SrCaSn<sub>2</sub>O<sub>6</sub> [Pnma], (100) surface plane
functional: ML-r2SCAN
ionization energy: 5.70 eV

Rb3Bi2H3Br3F3 [P21]
functional: ML-r²SCAN+rVV10
hole effective mass m<sub>h</sub>*: 1.30 m₀

a-W<sub>50</sub>Ta<sub>21</sub>B<sub>29</sub> (at.%)
functional: ML-r2SCAN
remark: a learned potential made the glass; the modulus is about 15% above a fully relaxed glass's
elastic modulus: 273 GPa

Ge<sub>2</sub>Sn<sub>2</sub>Se [Cc]
functional: ML-HSE06
estimated band-gap energy: 0.24 eV

Sr<sub>6</sub>Eu<sub>2</sub>Sb<sub>4</sub>HCl<sub>3</sub> [P4/nmm]
functional: ML-r²SCAN+rVV10
hole effective mass m<sub>h</sub>*: 11.7 m₀

BaWSn6 [P4/mmm]
functional: ML-r2SCAN
plasma energy: 3.16 eV

monolayer PtSe2 on Os(0001)
functional: ML-r²SCAN+rVV10
W<sub>ad</sub> (unrelaxed): 1.75 J m-2

amorphous Ga50Zn32Sb18 oxide
functional: ML-r²SCAN+rVV10
remark: a learned potential made the glass
density (d): 5.57 g cm⁻³

film of Cd (0001) on Hf-terminated SrHfO<sub>3</sub> (101)
functional: ML-r²SCAN+rVV10 with HSE06 band edges
E<sub>c</sub> − E<sub>F</sub> at the interface: 2.45 eV

VFe3Se6 [R3], neutral Se vacancy, Se-rich
functional: ML-r²SCAN+U
formation energy E<sub>f</sub>: 1.64 eV

C<sub>7</sub>H<sub>5</sub>NO<sub>5</sub>Pb [P2<sub>1</sub>/c], (10-1) surface plane, from the bulk band edges
functional: ML-HSE06
ionization energy: 6.54 eV

Mg<sub>2</sub>HfZn<sub>9</sub> [R-3m], vacancy-mediated zinc self-diffusion, path: the easiest
functional: ML-r²SCAN on a learned potential's paths
barrier height for migration: 0.39 eV